# Machine-learning estimates for materials that may not exist (not calculations)

When Sr3Ga2As4 (Cm) is calculated with ML-r2SCAN+rVV10, the ⟨ω_ph⟩ is 137 cm⁻¹.
When ZnSr₂Te₃ (P-3m1, trigonal) is calculated with ML-r2SCAN+rVV10, the hole effective mass m_h* in the (001) plane is 0.7 m₀.